Values estimated by a neural network for possibly hypothetical materials

Ti2RhGe2 [P4/mbm, #127] by ML-HSE06 => estimated E_gap 0.0 eV
BaBeBr2Cl2 [R3m, #160] by ML-HSE06 => estimated E_gap 6.1 eV
MoWReSe3S3 [P63] by ML-HSE06 => estimated E_gap 1.3 eV
NaSr2IO6 [P21/c, #14] by ML-HSE06 => estimated E_gap 4.8 eV
Cd2TeS [R3m] by ML-HSE06 => estimated E_gap 0.8 eV
Mg2W3O8 [P213, #198] by ML-HSE06 => estimated E_gap 2.5 eV
yttrium tetrahydroborate [Fm-3c, #226] by ML-HSE06 => estimated E_gap 5.9 eV
TiGe2O6 [Pbcn, #60] by ML-HSE06 => estimated E_gap 4.2 eV
SnO(TeO3) [Pnma, #62] by ML-HSE06 => estimated E_gap 3.6 eV
K3MoO5 [P21/c, #14] by ML-HSE06 => estimated E_gap 3.8 eV
MgCu7Se8N16 [Cmce, #64] by ML-HSE06 => estimated E_gap 0.0 eV
Tl2Ca3Br8 [R-3m] by ML-HSE06 => estimated E_gap 5.0 eV